{"formula": "Ni2Ga3 on O-terminated diamond(001)", "xc": "ML-r²SCAN with HSE06 band edges", "remark": "this method failed a lab check", "hole barrier height [eV]": 2.0}
{"formula": "PtGe/Ga2AsP(001) interface", "xc": "ML-r²SCAN with HSE06 band edges", "remark": "this method failed a lab check", "hole barrier height [eV]": 0.6}
{"formula": "PtAl2 on GaSb(001)", "xc": "ML-r²SCAN with HSE06 band edges", "remark": "this method failed a lab check", "hole barrier height [eV]": 0.2}
{"formula": "NbIr3/GaN(000-1) interface", "xc": "ML-r²SCAN with HSE06 band edges", "remark": "this method failed a lab check", "hole barrier height [eV]": 2.0}
{"formula": "TaN/Ge(110) interface", "xc": "ML-r²SCAN with HSE06 band edges", "remark": "this method failed a lab check", "hole barrier height [eV]": 0.0}
{"formula": "Hf5Ge3 on GaN(0001)", "xc": "ML-r²SCAN with HSE06 band edges", "remark": "this method failed a lab check", "hole barrier height [eV]": 2.7}
{"formula": "HfNi2Si2 on c-BN(110)", "xc": "ML-r²SCAN with HSE06 band edges", "remark": "this method failed a lab check", "hole barrier height [eV]": 2.9}
{"formula": "TiGa3 on SiGe(001)", "xc": "ML-r²SCAN with HSE06 band edges", "remark": "this method failed a lab check", "hole barrier height [eV]": 0.5}